ZrPt3 on c-BN(110) was studied in ML-r²SCAN with HSE06 band edges (remark: this method failed a lab check), where its φBn equals 3.0 eV.
a LaTe/4H-SiC(000-1) stack was studied in ML-r²SCAN with HSE06 band edges (remark: this method failed a lab check), where its φBn equals 2.6 eV.
Within ML-r²SCAN with HSE06 band edges, a TiCr2/AlP(001) stack (remark: this method failed a lab check) is found to have a φBn of 0.6 eV.
Within ML-r²SCAN with HSE06 band edges, ScCu on Ga2AsSb(110) (remark: this method failed a lab check) is found to have a φBn of -0.1 eV.
Within ML-r²SCAN with HSE06 band edges, a LaTe/Si(110) stack, with interfacial Y (remark: this method failed a lab check) is found to have a φBn of 0.5 eV.
Within ML-r²SCAN with HSE06 band edges, Nb3Sb on β-Ga2O3(001) (remark: this method failed a lab check) is found to have a φBn of 0.2 eV.
a HfC/c-BN(110) stack was studied in ML-r²SCAN with HSE06 band edges (remark: this method failed a lab check), where its φBn equals 3.2 eV.
Within ML-r²SCAN with HSE06 band edges, a ZrRu/AlN(000-1) stack (remark: this method failed a lab check) is found to have a φBn of 2.4 eV.